Estimates for ideal, clean interfaces

Task: estimate the surrogate r2SCAN+rVV10 result for LaP(100) (Fm3̄m) grown on BeF₂(011̄1) (P3₁21).
Answer: ideal work of separation (W_sep) 0.92 J/m^2